Machine-learning estimates, not calculations

a V(110) coating on TiC(110) was studied in surrogate r²SCAN+rVV10 (remark: this method has passed no lab check, and failed one on pairs that react), where its work of interfacial separation per unit area equals 5.7 J m⁻².